Surrogate-model predictions

[ML-estimated r2SCAN+rVV10] Fd-3m Lu2Ti2O7 (110) with a Fm-3m Co2FeSi (110) overlayer (remark: this method failed a lab check: work of separation): work of separation = 1.37 J/m²
[ML-estimated r2SCAN+rVV10] P4_2/mnm MnO2 (100) with a P6_3/mmc Be (0001) overlayer (remark: this method failed a lab check: work of separation): work of separation = 2.33 J/m²